Estimates, from a fitted model

# ML-estimated in-plane lattice constant [Å]; ML-estimated nanoindentation hardness [GPa]
intermetallic BaGa2Ag2 (I4/mmm) is 4.664, 2.4
intermetallic CeFePd (P63/mmc) is 6.072, 3.9
NbTa0.6V1.4Sn (Pm-3n) is 5.204, 5.7
Ru2C2O7 (Fd-3m) is 8.57, 12
intermetallic Bi4Ir6Tm (P-6m2) is 7.18, 4.5
Rb6IrF3 (rubidium iridium fluoride) (R-3c) is 8.21, 1.0
AlS (P63/mmc) is 3.552, 2.6
Mg3Al2H2O5 (I4/mmm) is 4.249, 7.9